In place of calculations or measurements, all entries below give a machine-learned model's estimate of what the named method would yield. Some random noise has been added.

According to surrogate r2SCAN, the work of separation after relaxation for Ti (0001) in contact with ZnF2 (100) across an interface containing S at a dose of 5.5e14 cm^-2 (remark: not checked against measurements) equals about 1.8 J/m^2.
Checked the surrogate r2SCAN dopant segregation energy (positive if the dopant prefers the semiconductor interior to every interface site) for substitutional B at an interface site in the LuSi/SiGe (001) stack (remark: an idealized interface) and got -0.8 eV.
Density functional theory with surrogate HSE06 puts the association energy (positive if bound) for neutral defects for vanadium on Ga's site next to interstitial Li in InGaZnO4 (P2/m, an ordered alloy) at 0.30 eV.
Note on the In (101)/rock salt-structured TaN (110) stack with an amount of Al equivalent to 1/4 ML between the layers (remark: this method has passed no lab check, and failed one on pairs that react): relaxed film-substrate work of separation with surrogate r2SCAN+rVV10 is 2.0 J/m^2.
The neutral binding energy (referenced to the two isolated neutral defects, positive if pairing is favoured) for Ge on the Mo sublattice directly beside a single Mo vacancy in ML MoSe2, according to surrogate HSE06, is about 1.2 eV.
The surrogate HSE06 binding energy (positive if they attract) (between neutral defects) for In-site Mn paired with a Zr interstitial defect in bixbyite indium oxide is 1.5 eV.
Note on the Al-Ru pair (Al_Ge–Ru_Si) in zincblende Si0.5Ge0.5 (alloy in an ordered configuration): complex binding energy (neutral pair from neutral constituents, energy cost of separating the pair) with surrogate HSE06 is 0.2 eV.
With exchange and correlation described by surrogate r2SCAN+rVV10, the relaxed work of separation (cost per unit area of detaching the film, with the impurity on the more favourable face) for the Ca (111)/Al-ended V2AlC (0001) interface with 4.3 O atoms per square nanometre (remark: this method has passed no lab check, and failed one on pairs that react) is 1.5 J/m^2.
Density functional theory with surrogate HSE06 puts the association energy for neutral pair from neutral constituents (> 0 is attractive) for the aluminum-sodium pair (Al_i–Na_i) in diamond cubic silicon (Fd-3m, No. 227) at about 0.8 eV.
Using surrogate r2SCAN+rVV10, we find that the relaxed work of separation (cost per unit area of detaching the film, with the impurity on the more favourable face) for the Sn (100)/PdCoO2 (01-12) interface after the addition of 6.8e14 B atoms per square centimetre (remark: this method has passed no lab check, and failed one on pairs that react) is 1.1 J/m^2.
Entry for the F_i defect at the interface that Ge (110) forms with Ru (remark: an idealized interface): surrogate r2SCAN segregation energy (dopant energy at the best interface site minus that inside the semiconductor) = -1.01 eV.
This section concerns the magnesium–vacancy complex (MgZr–VO) in tetragonal zirconium(IV) silicate (ZrSiO4) (I41/amd, tetragonal), whose binding energy (positive if they attract) (between neutral defects) in surrogate HSE06 is 6.1 eV.
If surrogate r2SCAN+rVV10 is used for an overlayer of Li (110) on Mo2C (111) with C at 3/4 monolayer coverage at the buried interface (remark: this method has passed no lab check, and failed one on pairs that react), the resulting work of adhesion (energy per area to part the interface into relaxed surfaces, leaving the impurity where the energy is lower) is 2.3 J/m^2.
We consider one Pd atom in an interstitial position at the ScPd2Ga (relaxed from COD 1523491)/Ge (001) interface (remark: an idealized interface), for which the surrogate r2SCAN interfacial segregation energy is -2.24 eV.
The defect-pair binding energy (all species neutral, positive for attraction) obtained with surrogate HSE06 for a pair of adjacent defects in ML MoSe2 comprising the Au_Mo substitutional defect and an added Cl atom on top of the layer is 1.4 eV.
